According to ML-r2SCAN meta-GGA, Mn3Be16Zn9Te28 (space group #156) has an estimated energy band gap of 1.67 eV.
At the ML-r2SCAN meta-GGA level, TiHf23O48 (space group #65) shows a B0 of 226 GPa.